Machine-learning estimates, not calculations

crystal	method	remark	work of separation [J/m2]
P63/mmc CaIn2P2(0001) on Cccm SrGa2Te4(010)	estimated r2SCAN+rVV10	-	0.81
Fm-3m Th(100) on Cmcm SrSn(010)	estimated r2SCAN+rVV10	-	1.05
film of Re(0001) on Sr-terminated SrHfO3(101)	estimated r2SCAN+rVV10	this method failed a lab check: a work of adhesion's change between two substrates	1
bct In(001) on cubic ScAl3(100)	estimated r2SCAN+rVV10	-	1.58
fcc Cu(100) on orthorhombic PdSe2(001)	estimated r2SCAN+rVV10	this method failed a lab check: work of separation	1.5
orthorhombic YSi(010) on hexagonal VP(10-10)	estimated r2SCAN+rVV10	-	2
hexagonal MoP(0001) on trigonal Ti2O(0001)	estimated r2SCAN+rVV10	-	5.38
tetragonal MoSi2(101) on monoclinic Ga2O3(100)	estimated r2SCAN+rVV10	this method failed a lab check: work of separation	0.96
orthorhombic SrCaSn(100) on tetragonal Sr2TiO4(001)	estimated r2SCAN+rVV10	-	0.68
Co2Si-type Ni2Ge(001) on tetragonal Ta5Ge3(110)	estimated r2SCAN+rVV10	-	4.49
hexagonal Zr3Al3C5(0001) on cubic TiNiSn(110)	estimated r2SCAN+rVV10	this method failed a lab check: work of separation	2.78
orthorhombic RuB2(110) on α-V3S(110)	estimated r2SCAN+rVV10	-	3.59
CuAu-type NbIr(101) on rhombohedral La4Ti3O12(0001)	estimated r2SCAN+rVV10	this method failed a lab check: work of separation	2.15
orthorhombic ZrGe2(010) on B2 YbIn(111)	estimated r2SCAN+rVV10	-	2.12
Pm-3m HfRu(100) on Cmcm ZrSi2(010)	estimated r2SCAN+rVV10	-	5.1
film of Ca(111) on Pd-terminated PdCoO2(0001)	estimated r2SCAN+rVV10	this method has passed no lab check, and failed one on pairs that react	3.45
film of Co(0001) on NbSi2(0001)	estimated r2SCAN+rVV10	this method has passed no lab check, and failed one on pairs that react	4.26
Pnnm NiSb2(010) on R-3m Sr2NBr(10-11)	estimated r2SCAN+rVV10	this method failed a lab check: work of separation	0.53
hexagonal NbN(10-10) on cubic TmAu(111)	estimated r2SCAN+rVV10	-	2.49
cubic SrTl(100) on monoclinic Co2Al9(001)	estimated r2SCAN+rVV10	-	1.87
L12 ThRh3(111) on tetragonal Ta5Ge3(101)	estimated r2SCAN+rVV10	-	4.27
cubic ZrC(100) on cubic BaZrO3(100)	estimated r2SCAN+rVV10	this method failed a lab check: work of separation	1.23
hexagonal Ti2GaC(0001) on trigonal CaZn2P2(0001)	estimated r2SCAN+rVV10	this method failed a lab check: work of separation	2.9
TiAl3-type NbGa3(101) on cubic BeS(110)	estimated r2SCAN+rVV10	this method failed a lab check: work of separation	1.12